Surrogate-model predictions

* AsB in #216, interstitial Mn (Mn_i) diffusion, zinc-blende, q = 0: surrogate HSE06 migration barrier 1.84 eV